According to ML-r²SCAN, the (1 1 1) face of Ni3 Zr1 [No. 221] has a DFT-r2SCAN adsorption energy of atomic sulfur of -2.70 eV.
According to ML-RPBE, the (01-12) face of Al1 In3 Ni4 Pd2 [No. 166] has a RPBE-calculated adsorption energy E_ads for OOH of 3.32 eV.
According to ML-RPBE, the (1 1 2) face of Cd2 Ge1 N1 Tb1 [No. 63] has a ΔE_C (RPBE) of 3.31 eV.
At the ML model of the study of adsorption in HSE06 (starting from r2SCAN+rVV10's structures) level, the (010) surface of Ba6VTi [C2/m] shows a sulfur adsorption energy calculated with the HSE06 hybrid functional of -3.22 eV.
According to ML-RPBE, the (10-1) surface of WFeP [P21/m] has a ΔE_O (RPBE) of -0.93 eV.
At the ML-r²SCAN level, the (11-20) face of Al1 Co3 Ga7 Nd1 Ni2 [No. 149] shows a DFT-r2SCAN adsorption energy of atomic sulfur of -2.09 eV.
At the ML model of the study of adsorption in HSE06 (starting from r2SCAN's structures) level, the (1 1 1) face of Al1 Ti1 [No. 65] shows a CO adsorption energy (HSE06) of -2.18 eV.
According to an ML model of the study of adsorption in HSE06+D4 (starting from r2SCAN's structures), the (1 0 0) face of Pd1 Sb1 Sc1 [No. 216] has a NH3 adsorption energy (HSE06+D4) of -1.00 eV.
At the ML-RPBE level, the (0 0 1) face of Al2 Be2 Fe3 Ni3 Si6 [No. 123] shows a ΔE_H (RPBE) of -0.38 eV.
At the ML-r²SCAN level, the (1 0 1) face of Ca3 Cr2 F12 [No. 113] shows a DFT-r2SCAN adsorption energy of atomic hydrogen of -0.25 eV.
According to an ML model of the study of adsorption in HSE06 (starting from r2SCAN's structures), the (01-12) face of Au1 O2 Y1 [No. 166] has an oxygen adsorption energy calculated with the HSE06 hybrid functional of 3.36 eV.
According to an ML model of the study of adsorption in HSE06+D4 (starting from r2SCAN's structures), the (0001) surface of Hf2TiC3 [P-3m1] has a HSE06+D4 adsorption energy of nitrogen of -1.27 eV.
At the ML model of the study of adsorption in HSE06+D4 (starting from r2SCAN's structures) level, the (1 -1 1) face of C1 Cu2 Se3 [No. 1] shows a HSE06+D4 adsorption energy of hydrogen of -0.13 eV.
At the ML-RPBE level, the (0 0 1) face of Cu1 Ni1 Rh1 Ti1 [No. 47] shows a ΔE_N (RPBE) of -0.42 eV.
At the ML-r²SCAN level, the (101) surface of Sn3SbSe4 [I-42m] shows an adsorption energy of OH calculated with the r²SCAN functional of -0.23 eV.
According to ML-RPBE, the (0 0 1) face of Ce1 Hf3 O8 [No. 139] has a RPBE-calculated adsorption energy E_ads for COOH of 0.16 eV.
At the ML model of the study of adsorption in HSE06+D4 (starting from r2SCAN's structures) level, the (0 1 0) face of Cr1 F1 K1 O4 P1 [No. 33] shows a HSE06+D4 adsorption energy of oxygen of 2.44 eV.
According to ML-r²SCAN, the (1 0 2) face of Cl5 Ge1 Ta1 Y3 [No. 6] has an adsorption energy of OOH calculated with the r²SCAN functional of 2.53 eV.
At the ML model of the study of adsorption in HSE06+D4 (starting from r2SCAN's structures) level, the (11-20) surface of Nb6V4CoAuC3 [R3m] shows an OH adsorption energy (HSE06+D4) of -2.38 eV.
At the ML-r²SCAN level, the (1 5 0) face of Ca1 Sn3 Sr1 [No. 63] shows a DFT-r2SCAN adsorption energy of atomic hydrogen of -0.11 eV.
At the ML-RPBE level, the (0 0 1) face of B2 Fe6 Ga1 [No. 71] shows a RPBE-calculated adsorption energy E_ads for OH of -0.41 eV.
According to ML-RPBE, the (0 1 1) face of Ga2 Ho1 Ir2 Lu1 [No. 62] has a ΔE_O (RPBE) of -1.47 eV.
At the ML model of the study of adsorption in HSE06+D4 (starting from r2SCAN's structures) level, the (1 0 5) face of Pd5 Sc1 Se2 [No. 139] shows a HSE06+D4 adsorption energy of sulfur of -1.25 eV.
At the ML-RPBE level, the (100) surface of ZnCr2Se4 [Fd-3m] shows a ΔE_N (RPBE) of 1.73 eV.
According to ML-RPBE, the (1 0 0) face of Al7 Au2 Mn2 Ni9 Rh4 [No. 123] has a ΔE_C (RPBE) of 2.05 eV.
According to ML-r²SCAN, the (3 1 1) face of Al3 B1 Cu1 Nb1 [No. 51] has an adsorption energy of CH3 calculated with the r²SCAN functional of 0.02 eV.
According to an ML model of the study of adsorption in HSE06 (starting from r2SCAN's structures), the (1 1 0) face of Ba1 Hf2 O12 Zn2 [No. 1] has a CO adsorption energy (HSE06) of -0.96 eV.
According to an ML model of the study of adsorption in HSE06 (starting from r2SCAN's structures), the (1 1 -1) face of Cu2 Hg1 Se1 Sn1 Te3 [No. 8] has a hydrogen adsorption energy calculated with the HSE06 hybrid functional of 0.22 eV.
According to an ML model of the study of adsorption in HSE06 (starting from r2SCAN's structures), the (110) surface of Ag4ZnSn [P4/mmm] has a hydrogen adsorption energy calculated with the HSE06 hybrid functional of 0.18 eV.
According to an ML model of the study of adsorption in HSE06+D4 (starting from r2SCAN's structures), the (100) surface of Ga6S [Pnma] has a HSE06+D4 adsorption energy of carbon of 3.83 eV.
At the ML-RPBE level, the (102) surface of NiNaSb2 [Pmma] shows a RPBE-calculated adsorption energy E_ads for CO of -0.98 eV.
According to ML-RPBE, the (0 0 1) face of Al1 Cd6 Cu9 In1 Zn5 [No. 123] has a ΔE_H (RPBE) of 0.44 eV.